| compound | symmetry | theory | reflectance (450 nm) [%] |
|---|---|---|---|
| Ca3Sn4 | Cmcm, orthorhombic | ML-r2SCAN | 54 |